Neural-network predictions for materials that may not exist:

- ThGe(100) deposited on copper(110): ML-r²SCAN+rVV10 (remark: this method failed a lab check) work of separation W_sep 2.47 J/m²
- CaZnF₄(112) deposited on copper gallium oxide (011̄2): ML-r²SCAN+rVV10 (remark: this method failed a lab check) work of separation W_sep 1.06 J/m²
- Ti₅Si₄(001) deposited on nickel monoboride (010): ML-r²SCAN+rVV10 (remark: this method failed a lab check) work of separation W_sep 3.40 J/m²
- gallium antimonide (111)A deposited on Ti₂AlN(0001): ML-r²SCAN+rVV10 (remark: this method failed a lab check) work of separation W_sep 3.00 J/m²
- cobalt disulfide (100) deposited on barium nickelate (101̄0): ML-r²SCAN+rVV10 (remark: this method failed a lab check) work of separation W_sep 0.41 J/m²
- NdZn(111) deposited on gold(I) iodide (001): ML-r²SCAN+rVV10 (remark: this method failed a lab check) work of separation W_sep 1.73 J/m²
- zinc gallium telluride (001) deposited on SrMg₂N₂(0001): ML-r²SCAN+rVV10 (remark: this method failed a lab check) work of separation W_sep 1.06 J/m²
- lithium cobalt oxide (101̄4) deposited on rhombohedral lanthanum aluminate (011̄2), coincidence cell 3: ML-r²SCAN+rVV10 (remark: this method failed a lab check) work of separation W_sep 1.28 J/m²
- gallium arsenide (110) deposited on CZTS(001), coincidence cell 3: ML-r²SCAN+rVV10 (remark: this method failed a lab check) work of separation W_sep 0.83 J/m²
- Yb₃Si₅(101̄0) deposited on beryllium silicon nitride (010): ML-r²SCAN+rVV10 (remark: this method failed a lab check) work of separation W_sep 1.90 J/m²
- R-3m Ba3V2O8(01-12) on F-43m InP(110), fit 2: ML-r²SCAN+rVV10 (remark: this method failed a lab check) work of separation W_sep 0.75 J/m²
- Fm-3m ScS(100) on P-3m1 CaMg2Bi2(0001): ML-r²SCAN+rVV10 (remark: this method failed a lab check) work of separation W_sep 0.66 J/m²
- barium zinc fluoride (010) deposited on silicon(100): ML-r²SCAN+rVV10 (remark: this method failed a lab check) work of separation W_sep 0.66 J/m²
- magnesium bromide (0001) deposited on copper scandium oxide (101̄0): ML-r²SCAN+rVV10 (remark: this method failed a lab check) work of separation W_sep 0.26 J/m²
- thorium diselenide (101) deposited on bismuth selenide (0001): ML-r²SCAN+rVV10 (remark: this method failed a lab check) work of separation W_sep 0.27 J/m²
- cadmium germanium arsenide (110) deposited on KPrO₂(101̄4): ML-r²SCAN+rVV10 (remark: this method failed a lab check) work of separation W_sep 0.58 J/m²
- Zr₅Al₃C(0001) deposited on SrIn₂P₂(0001): ML-r²SCAN+rVV10 (remark: this method failed a lab check) work of separation W_sep 2.62 J/m²
- Fd-3m MgAl2O4(100) on Pm-3m CsPbBr3(100): ML-r²SCAN+rVV10 (remark: this method failed a lab check) work of separation W_sep 1.09 J/m²
- germanium(111) deposited on barium selenide (100): ML-r²SCAN+rVV10 (remark: this method failed a lab check) work of separation W_sep 0.71 J/m²
- indium monoselenide (0001) [P6₃/mmc] deposited on rhombohedral germanium telluride (112̄0): ML-r²SCAN+rVV10 (remark: this method failed a lab check) work of separation W_sep 0.25 J/m²
- sodium fluoride (100) deposited on copper(100), coincidence cell 3: ML-r²SCAN+rVV10 (remark: this method failed a lab check) work of separation W_sep 0.52 J/m²
- P63/mmc Mg(0001) on Pm-3m Sr3BiN(110): ML-r²SCAN+rVV10 (remark: this method failed a lab check) work of separation W_sep 0.56 J/m²
- Nb₃Si(100) deposited on cubic zinc sulfide (100): ML-r²SCAN+rVV10 (remark: this method failed a lab check) work of separation W_sep 2.57 J/m²
- lead fluorobromide (001) deposited on ScRh₃(110): ML-r²SCAN+rVV10 (remark: this method failed a lab check) work of separation W_sep 1.29 J/m²
- hexagonal molybdenum ditelluride (0001) deposited on gallium phosphide (110): ML-r²SCAN+rVV10 (remark: this method failed a lab check) work of separation W_sep 0.28 J/m²
- Fm-3m Au(111) on Pm-3m HoMg(110): ML-r²SCAN+rVV10 (remark: this method failed a lab check) work of separation W_sep 3.33 J/m²
- I4/mmm La2O2Te(103) on F-43m GaAs(111)B, fit 3: ML-r²SCAN+rVV10 (remark: this method failed a lab check) work of separation W_sep 0.96 J/m²
- Hf₅Si₃(0001) deposited on titanium nitride (100): ML-r²SCAN+rVV10 (remark: this method failed a lab check) work of separation W_sep 2.44 J/m²
- Pm-3n Nb3Pt(100) on P63/m Nb3S4(10-10): ML-r²SCAN+rVV10 (remark: this method failed a lab check) work of separation W_sep 2.75 J/m²
- lanthanum fluorosulfide (001) deposited on ruthenium aluminide (110): ML-r²SCAN+rVV10 (remark: this method failed a lab check) work of separation W_sep 1.89 J/m²
- Bi₄Se₃(0001) deposited on orthorhombic perovskite barium titanate (100): ML-r²SCAN+rVV10 (remark: this method failed a lab check) work of separation W_sep 0.42 J/m²
- BeO₂H₂(001) deposited on erbium oxyselenide (011̄1): ML-r²SCAN+rVV10 (remark: this method failed a lab check) work of separation W_sep 0.93 J/m²